| Crystal | Theory | Remark | Result |
|---|---|---|---|
| KTa0.25Nb0.75O3/SrHfO3 on KTaO3(001) | an ML model of a dielectric-dependent hybrid + SOC | this method failed a lab check | band offset CBM(SrHfO3) − CBM(KTa0.25Nb0.75O3) 2.97 eV |
| interface of β-(In0.125Ga0.875)2O3 with β-(Al0.625Ga0.375)2O3 (substrate: β-AlIn0.25Ga0.75O3(−201)) | an ML model of a dielectric-dependent hybrid + SOC | this method failed a lab check | band offset CBM(β-Al1.25Ga0.75O3) − CBM(β-In0.25Ga1.75O3) 1.09 eV |
| β-Al0.5In0.25Ga1.25O3/β-AlGaO3 on β-Al0.25Ga1.75O3(010) | an ML model of a dielectric-dependent hybrid + SOC | this method failed a lab check | band offset CBM(β-AlGaO3) − CBM(β-Al0.5In0.25Ga1.25O3) 0.89 eV |
| interface of Y0.5Bi0.5ScO3 with PbTi0.5Ge0.5O3 (substrate: K0.5Ag0.5NbO3(001)) | an ML model of a dielectric-dependent hybrid + SOC | this method failed a lab check | band offset CBM(PbTi0.5Ge0.5O3) − CBM(Y0.5Bi0.5ScO3) -1.00 eV |
| interface of KTaO3 with NaNbO3 (substrate: CaZrO3(001)) | an ML model of a dielectric-dependent hybrid + SOC | this method failed a lab check | band offset CBM(NaNbO3) − CBM(KTaO3) -0.41 eV |
| interface of Y0.5Bi0.5InO3 with LaScO3 (substrate: KTaO3(001)) | an ML model of a dielectric-dependent hybrid + SOC | this method failed a lab check | band offset CBM(LaScO3) − CBM(Y0.5Bi0.5InO3) 1.16 eV |
| interface of AgTaO3 with LaGaO3 (substrate: NdGaO3(001)) | an ML model of a dielectric-dependent hybrid + SOC | this method failed a lab check | band offset CBM(LaGaO3) − CBM(AgTaO3) 1.86 eV |
| β-Al1.5In0.5O3/β-Al0.25In0.25Ga1.5O3 on β-AlGaO3(−201) | an ML model of a dielectric-dependent hybrid + SOC | this method failed a lab check | band offset CBM(β-Al0.25In0.25Ga1.5O3) − CBM(β-Al1.5In0.5O3) -0.86 eV |
| interface of β-(In0.25Ga0.75)2O3 with β-AlGaO3 (substrate: β-Ga2O3(010)) | an ML model of a dielectric-dependent hybrid + SOC | this method failed a lab check | band offset CBM(β-AlGaO3) − CBM(β-In0.5Ga1.5O3) 1.59 eV |
| interface of NaTaO3 with LaGaO3 (substrate: K0.5Ag0.5NbO3(001)) | an ML model of a dielectric-dependent hybrid + SOC | this method failed a lab check | band offset CBM(LaGaO3) − CBM(NaTaO3) 1.55 eV |
| interface of La0.5Y0.5Al0.5In0.5O3 with PbTi0.5Ge0.5O3 (substrate: NdGaO3(001)) | an ML model of a dielectric-dependent hybrid + SOC | this method failed a lab check | band offset CBM(PbTi0.5Ge0.5O3) − CBM(La0.5Y0.5Al0.5In0.5O3) -2.02 eV |
| interface of K0.5Na0.5SbO3 with CaZr0.5Ti0.5O3 (substrate: Ba0.5Pb0.5TiO3(001)) | an ML model of a dielectric-dependent hybrid + SOC | this method failed a lab check | band offset CBM(CaZr0.5Ti0.5O3) − CBM(K0.5Na0.5SbO3) 3.14 eV |